Surrogate-model predictions

Cmc21 HfGeTe4(010) on I-42d ZnSnP2(110) was studied in surrogate r2SCAN+rVV10, where its ideal work of separation equals 0.38 J m⁻². Within surrogate r2SCAN+rVV10, a Mg(0001)/O-terminated PdCoO2(0001) stack (remark: this method has passed no lab check, and failed one on pairs that react) is found to have an ideal work of separation of 4.76 J m⁻². the rhombohedral Y2C(10-14)/orthorhombic Ca2Ga2O5(110) interface was studied in surrogate r2SCAN+rVV10 (remark: this method failed a lab check: work of separation), where its ideal work of separation equals 2.04 J m⁻². Within surrogate r2SCAN+rVV10, the cubic Xe(100)/rhombohedral B(10-11) interface is found to have an ideal work of separation of 0.27 J m⁻². Within surrogate r2SCAN+rVV10, the hexagonal NiAs(10-10)/hexagonal SrPd5(11-21) interface is found to have an ideal work of separation of 2.62 J m⁻². the hexagonal Tc(10-10)/orthorhombic Sr3Sn2O7(100) interface was studied in surrogate r2SCAN+rVV10 (remark: this method failed a lab check: work of separation), where its ideal work of separation equals 1.3 J m⁻². R-3m Bi4Se3(0001) on Im-3m W(111) was studied in surrogate r2SCAN+rVV10, where its ideal work of separation equals 2.19 J m⁻². the cubic LuRh2(111)/hexagonal WN(10-10) interface was studied in surrogate r2SCAN+rVV10, where its ideal work of separation equals 2.77 J m⁻². Within surrogate r2SCAN+rVV10, Fm-3m ScB12(100) on Pnma CaMnO3(010) (remark: this method failed a lab check: work of separation) is found to have an ideal work of separation of 3.32 J m⁻². the orthorhombic BaZnF4(010)/cubic GeTe(100) interface was studied in surrogate r2SCAN+rVV10, where its ideal work of separation equals 0.33 J m⁻². the trigonal CaMg2N2(0001)/cubic Rb2PtCl6(111) interface was studied in surrogate r2SCAN+rVV10, where its ideal work of separation equals 0.65 J m⁻². Within surrogate r2SCAN+rVV10, the orthorhombic YAlO3(100)/cubic Y2O3(110) interface is found to have an ideal work of separation of 1.95 J m⁻².